amorphous Ga2O3-In2O3-ZrO2 (molar ratio 38.2:24.4:37.4) / ML-r2SCAN meta-GGA (remark: a learned potential made the glass) / static dielectric constant 15.4
amorphous ZrO2-HfO2-CaO-Al2O3 (molar ratio 34.8:33.7:22.8:8.7) / ML-r2SCAN meta-GGA (remark: a learned potential made the glass) / static dielectric constant 17.5
amorphous HfO2-doped SiO2 (9 mol% HfO2) / ML-r2SCAN meta-GGA (remark: a learned potential made the glass) / static dielectric constant 4.39
amorphous SnO2-SiO2-MgO-Ga2O3 (molar ratio 66.7:19.2:13.1:1) / ML-r2SCAN meta-GGA (remark: a learned potential made the glass) / static dielectric constant 12.1
amorphous Te69Si10S21 / ML-r2SCAN meta-GGA (remark: a learned potential made the glass) / static dielectric constant 24.9
amorphous Zn49Ag33Zr18 oxide / ML-r2SCAN meta-GGA (remark: a learned potential made the glass) / static dielectric constant 16.8
amorphous Zr45Ga41Ta14 oxide / ML-r2SCAN meta-GGA (remark: a learned potential made the glass) / static dielectric constant 17.8
amorphous Se45Sb32Ag15Ge8 / ML-r2SCAN meta-GGA (remark: a learned potential made the glass) / static dielectric constant 26.8
amorphous HfO2-ZrO2-La2O3 (molar ratio 57.6:37.7:4.7) / ML-r2SCAN meta-GGA (remark: a learned potential made the glass) / static dielectric constant 21.5
amorphous Si0.59Zr0.32Ca0.09O0.86N0.7 / ML-r2SCAN meta-GGA (remark: a learned potential made the glass) / static dielectric constant 12.8
amorphous Ni73Te27 oxide / ML-r2SCAN meta-GGA (remark: a learned potential made the glass) / static dielectric constant 14.2
amorphous WO3-Ta2O5-SiO2 (molar ratio 68.3:19.8:12) / ML-r2SCAN meta-GGA (remark: a learned potential made the glass) / static dielectric constant 12.0
amorphous HfO2-Lu2O3-La2O3 (molar ratio 71.8:16:12.2) / ML-r2SCAN meta-GGA (remark: a learned potential made the glass) / static dielectric constant 19.1
amorphous La2O3-Al2O3-ZrO2 (molar ratio 78.1:12.4:9.5) / ML-r2SCAN meta-GGA (remark: a learned potential made the glass) / static dielectric constant 24.7
amorphous W0.52Mg0.48O1.53N0.34 / ML-r2SCAN meta-GGA (remark: a learned potential made the glass) / static dielectric constant 11.8
amorphous Fe42In42Al16 oxide / ML-r2SCAN meta-GGA (remark: a learned potential made the glass) / static dielectric constant 14.4
amorphous Al2O3-SiO2-HfO2 (molar ratio 53.8:32.3:13.8) / ML-r2SCAN meta-GGA (remark: a learned potential made the glass) / static dielectric constant 8.3
amorphous Al44Se36Hf20 oxide / ML-r2SCAN meta-GGA (remark: a learned potential made the glass) / static dielectric constant 9.7
amorphous Hf0.71Ba0.16Al0.13O1.29N0.32 / ML-r2SCAN meta-GGA (remark: a learned potential made the glass) / static dielectric constant 17.7
amorphous Zr0.76Si0.24O1.58N0.28 / ML-r2SCAN meta-GGA (remark: a learned potential made the glass) / static dielectric constant 19.5
amorphous Zr92Al8 oxide / ML-r2SCAN meta-GGA (remark: a learned potential made the glass) / static dielectric constant 23.0
amorphous Al2O3-TeO2 (molar ratio 72.4:27.6) / ML-r2SCAN meta-GGA (remark: a learned potential made the glass) / static dielectric constant 9.9
amorphous SnO2-Ga2O3-SiO2 (molar ratio 70.7:10.5:18.8) / ML-r2SCAN meta-GGA (remark: a learned potential made the glass) / static dielectric constant 12.2
amorphous As4Se96 / ML-r2SCAN meta-GGA (remark: a learned potential made the glass) / static dielectric constant 8.3